Rough figures, taken from calculations and perturbed at random

Crystal, Space group, System, Functional, Remark, Result
HfZrO4, Pc, "extra, interstitial H atom beside La substituting for Hf, an ordered alloy", approximate HSE06, -, transition level for +1/0 relative to the VBM 0.95 eV
wurtzite BeO, -, F on O's site, approximate HSE06, some electrons of F_O(-3) may be the host's own, transition level below conduction band (-1/-3) 1.14 eV